| Crystal | Symmetry | Functional | Static dielectric constant ε0 |
|---|---|---|---|
| C5H6OS2 | P2_1/c, no. 14 | ML-r2SCAN meta-GGA | 4.08 |
| BaCa2Ga2N4 | Cm, no. 8 | ML-HSE06 hybrid DFT | 18.4 |
| Gd2MgTiO6 | P21/c | ML-HSE06 hybrid DFT | 25.9 |
| BaCdSn2Se2 | Pbam, no. 55 | ML-HSEsol | 21.5 |
| KAgCl2 | Cmcm, no. 63 | ML-r2SCAN and r2SCAN+rVV10 | 7.6 |
| Bi4ThO12 | P-31m, no. 162 | ML-r2SCAN and r2SCAN+rVV10 | 16.2 |
| Ba9La2Hf12O36 | Cm, no. 8 | ML-r2SCAN meta-GGA | 38.8 |
| Mg3FeO4 | P4bm, no. 100 | ML-r2SCAN meta-GGA | 12.1 |